{"compound": "Zn2SeS", "space_group": "P3m1", "system": "Se vacancy, in the growth that favours it most", "method": "ML-r2SCAN with HSE06 band edges", "remark": "further charges may be stable", "formation energy with the Fermi level at midgap [eV]": 1.84}
{"compound": "YLF(112)/niobium(110) interface", "method": "ML-r2SCAN+rVV10 with HSE06 band edges", "Ec − EF at the interface [eV]": 3.48}
{"compound": "monoclinic EuVO4 (europium(III) vanadate)", "space_group": "C2/m, #12", "method": "ML-r2SCAN+U and HSE06", "ε∞": 3.84}
{"compound": "hexagonal ZrRuP (zirconium ruthenium phosphide)", "space_group": "P-62m, #189", "system": "(10-10) slab", "method": "ML-r2SCAN", "work function Φ [eV]": 3.80}